Estimated by a model fitted to DFT

ML-predicted HSE06 predicts that the Au–vacancy pair moving on the C sublattice in hexagonal SiC in #186 (4H, q = +1) has a migration barrier of 4.17 eV.